Estimates for ideal, clean interfaces

[estimated r²SCAN+rVV10] Pnnm RuAs2(101) on Fm-3m PbSe(100): work of separation = 1.13 J/m²
[estimated r²SCAN+rVV10] Ti(0001) (P6₃/mmc)/VRh₃(110) (Pm3̄m): work of separation = 5.56 J/m²
[estimated r²SCAN+rVV10] Pt₃Sn(111)/Na₂O(111) (antifluorite type) stack (remark: this method failed a lab check: a work of adhesion's change between two substrates): work of separation = 0.79 J/m²
[estimated r²SCAN+rVV10] V₂O₅(001) (P2₁/m)/BAs(110) (F4̄3m): work of separation = 0.81 J/m²
[estimated r²SCAN+rVV10] R-3m TlBiS2(0001) on P-3m1 Pd3P2S8(0001): work of separation = 0.27 J/m²
[estimated r²SCAN+rVV10] Ti₂AlN(0001) (P6₃/mmc)/MgGeP₂(100) (I4̄2d) (remark: this method failed a lab check: work of separation): work of separation = 3.29 J/m²
[estimated r²SCAN+rVV10] Yb(111) (Fm3̄m)/KNbO₃(010) (Amm2) (remark: this method failed a lab check: work of separation): work of separation = 1.67 J/m²
[estimated r²SCAN+rVV10] Ru₂Si(001) (Pnma)/Pt₃Ge(211) (I4/mcm): work of separation = 3.77 J/m²
[estimated r²SCAN+rVV10] Fm-3m ThP(100) on P6/mmm TaB2(10-11): work of separation = 2.32 J/m²
[estimated r²SCAN+rVV10] Sr(001) on YB6(111) (calcium hexaboride structure) (remark: this method has passed no lab check, and failed one on pairs that react): work of separation = 1.25 J/m²
[estimated r²SCAN+rVV10] Pm-3m HfRu(111) on I4/mmm Ba2ZnN2(101) (remark: this method failed a lab check: work of separation): work of separation = 1.71 J/m²
[estimated r²SCAN+rVV10] Cu₃Au(111)/HfSi(111) (FeB type) stack (remark: this method has passed no lab check, and failed one on pairs that react): work of separation = 2.82 J/m²